ML estimates for materials that may not exist (not first-principles results)

According to ML-r²SCAN+rVV10 with HSE06 band edges, Ru(0001) on NaTaO3(010) (orthorhombic perovskite structure) has an n-type Schottky barrier of 0.47 eV. According to ML-r²SCAN+U, Mg3CuNi7PtO13 (110) [No. 38] has a specific surface energy of 1.36 J/m^2. At the ML-r²SCAN level, CAgSe4 [No. 82] shows an ε∞ of 10.0. According to ML-r²SCAN+rVV10 with HSE06 band edges, the Br(S) defect in molybdenum sulfoselenide [No. 186] (remark: further charges may be stable) has a (+1/0) CTL above the VBM of 0.99 eV.